Neural-network predictions:

Task: estimate the ML-r2SCAN+rVV10 result for bilayer ScAgAs2Se6 (remark: this method failed a lab check).
Answer: interfacial work of separation 0.278 J m-2

Q: What does ML-r2SCAN+rVV10 give for bilayer SnP2S6 (remark: this method failed a lab check)?
A: The interfacial work of separation is 0.245 J m-2.

Task: estimate the ML-r2SCAN+rVV10 result for bilayer CoO(OH) (remark: this method failed a lab check).
Answer: interfacial work of separation 0.877 J m-2

Task: estimate the ML-r2SCAN+rVV10 result for bilayer ZrTeSe (remark: this method failed a lab check).
Answer: interfacial work of separation 0.295 J m-2

Task: estimate the ML-r2SCAN+rVV10 result for bilayer TaNi2S2 (remark: this method failed a lab check).
Answer: interfacial work of separation 0.379 J m-2

Q: What does ML-r2SCAN+rVV10 give for bilayer TaNb2 (remark: this method failed a lab check)?
A: The interfacial work of separation is 0.407 J m-2.

Task: estimate the ML-r2SCAN+rVV10 result for bilayer NbS2I2 (remark: this method failed a lab check).
Answer: interfacial work of separation 0.225 J m-2

Task: estimate the ML-r2SCAN+rVV10 result for bilayer NiI2 (remark: this method failed a lab check).
Answer: interfacial work of separation 0.228 J m-2

Task: estimate the ML-r2SCAN+rVV10 result for the ZnTl2S4 homobilayer (parent space group 186) (remark: this method failed a lab check).
Answer: interfacial work of separation 0.380 J m-2

Task: estimate the ML-r2SCAN+rVV10 result for bilayer GaTe3 (remark: this method failed a lab check).
Answer: interfacial work of separation 0.316 J m-2

Q: What does ML-r2SCAN+rVV10 give for bilayer TiOCl (remark: this method failed a lab check)?
A: The interfacial work of separation is 0.223 J m-2.

Q: What does ML-r2SCAN+rVV10 give for bilayer TaSe2Br2 (remark: this method failed a lab check)?
A: The interfacial work of separation is 0.231 J m-2.